Estimates for ideal, clean interfaces

With ML-predicted r2SCAN+rVV10, we obtain for Pm-3m SmRh(100) on P-43m Cu3NbSe4(100) (remark: this method failed a lab check: work of separation) an interfacial work of separation of 2.1 J/m².
With ML-predicted r2SCAN+rVV10, we obtain for fcc Ac (111) on top of cubic HfW2 (111) an interfacial work of separation of 3.06 J/m².
With ML-predicted r2SCAN+rVV10, we obtain for tetragonal TiAlN2 (001) [rock salt (100)] on top of CrB-type TaB (010) an interfacial work of separation of 3.48 J/m².
With ML-predicted r2SCAN+rVV10, we obtain for orthorhombic Nb3B4 (001) on top of tetragonal BaS3 (001) (remark: this method failed a lab check: work of separation) an interfacial work of separation of 3.11 J/m².
Calculations on hexagonal Mg (0001) on top of cubic ScPtSb (110) with ML-predicted r2SCAN+rVV10 (remark: this method failed a lab check: work of separation) yield an interfacial work of separation of 1.62 J/m².
Calculations on Im-3m Li(110) on I4/mmm NbGa3(112) with ML-predicted r2SCAN+rVV10 yield an interfacial work of separation of 1.9 J/m².
Calculations on half-Heusler YNiSb (110) on top of cubic Xe (100) with ML-predicted r2SCAN+rVV10 yield an interfacial work of separation of 0.25 J/m².
Calculations on cubic SrF2 (110) on top of rhombohedral Ba3Nb2O8 (01-12) with ML-predicted r2SCAN+rVV10 yield an interfacial work of separation of 0.93 J/m².
Calculations on bcc Ta (100) on top of tetragonal Nb4O5 (101) with ML-predicted r2SCAN+rVV10 yield an interfacial work of separation of 3.24 J/m².
Calculations on BaF2 (110) (fluorite structure) with an Ir (001) overlayer with ML-predicted r2SCAN+rVV10 (remark: this method failed a lab check: a work of adhesion's change between two substrates) yield an interfacial work of separation of 0.56 J/m².
With ML-predicted r2SCAN+rVV10, we obtain for L21 Co2FeAl (100) on top of rhombohedral KDyS2 (0001) (remark: this method failed a lab check: work of separation) an interfacial work of separation of 0.33 J/m².
With ML-predicted r2SCAN+rVV10, we obtain for P-3m1 PtTe2(0001) on I41/amd ScVO4(100) (remark: this method failed a lab check: work of separation) an interfacial work of separation of 0.37 J/m².
With ML-predicted r2SCAN+rVV10, we obtain for hexagonal TiB2 (0001) on top of orthorhombic FeB (001) an interfacial work of separation of 5.64 J/m².
Calculations on C2/c ZnSiO3(110) on Fm-3m SrTe(100) with ML-predicted r2SCAN+rVV10 yield an interfacial work of separation of 0.93 J/m².
With ML-predicted r2SCAN+rVV10, we obtain for body-centered tetragonal In (110) on top of CdSb-type ZnAs (010) (remark: this method failed a lab check: work of separation) an interfacial work of separation of 0.9 J/m².
Calculations on orthorhombic Ti6Ge5 (110) on top of α-Pa (101) with ML-predicted r2SCAN+rVV10 yield an interfacial work of separation of 3.5 J/m².
With ML-predicted r2SCAN+rVV10, we obtain for hexagonal Sc5Ge3 (10-10) on top of cubic HfN (100) an interfacial work of separation of 2.35 J/m².
With ML-predicted r2SCAN+rVV10, we obtain for cubic CaSe (100) on top of cubic SrF2 (111) an interfacial work of separation of 0.45 J/m².
Calculations on rutile IrO2 (100) on top of cubic AlP (110) with ML-predicted r2SCAN+rVV10 (remark: this method failed a lab check: work of separation) yield an interfacial work of separation of 2.6 J/m².
With ML-predicted r2SCAN+rVV10, we obtain for B2 TbMg (110) on top of monoclinic Ba2ZnO3 (001) (remark: this method failed a lab check: work of separation) an interfacial work of separation of 1.17 J/m².
Calculations on Pm-3m LuMg(110) on P63/mmc MnTe(10-12) with ML-predicted r2SCAN+rVV10 (remark: this method failed a lab check: work of separation) yield an interfacial work of separation of 1.6 J/m².
Calculations on rhombohedral Ni3C (10-14) on top of WC-type MoP (0001) with ML-predicted r2SCAN+rVV10 yield an interfacial work of separation of 4.78 J/m².
Calculations on perovskite YScO3 (001) on top of trigonal Si3N4 (10-10) with ML-predicted r2SCAN+rVV10 yield an interfacial work of separation of 3.08 J/m².
With ML-predicted r2SCAN+rVV10, we obtain for rhombohedral PdCoO2 (0001) on top of rhombohedral CaPtF6 (01-12) (remark: this method failed a lab check: work of separation) an interfacial work of separation of 1.42 J/m².
Calculations on tetragonal Ti5Se4 (110) on top of L21 Co2MnAl (110) with ML-predicted r2SCAN+rVV10 yield an interfacial work of separation of 1.81 J/m².
With ML-predicted r2SCAN+rVV10, we obtain for cubic Fe (110) on top of α-Pt2Si (101) an interfacial work of separation of 3.54 J/m².
With ML-predicted r2SCAN+rVV10, we obtain for fcc Ni (100) on top of tetragonal ZrSiS (001) an interfacial work of separation of 2.66 J/m².
Calculations on I4/mcm Ta2Ni(110) on Pc Ag2ZnSiO4(010) with ML-predicted r2SCAN+rVV10 (remark: this method failed a lab check: work of separation) yield an interfacial work of separation of 3.51 J/m².
Calculations on orthorhombic LaRh (001) on top of tetragonal Ta2B (101) with ML-predicted r2SCAN+rVV10 yield an interfacial work of separation of 3.45 J/m².
Calculations on cubic Fe (110) on top of cubic Nb3Al2C (100) with ML-predicted r2SCAN+rVV10 yield an interfacial work of separation of 4.09 J/m².
Calculations on Pm-3m MgPd(111) on Pm-3m TiIr3(100) with ML-predicted r2SCAN+rVV10 yield an interfacial work of separation of 3.77 J/m².
With ML-predicted r2SCAN+rVV10, we obtain for orthorhombic BaPd (010) on top of hexagonal Mo2GaC (10-10) an interfacial work of separation of 1.18 J/m².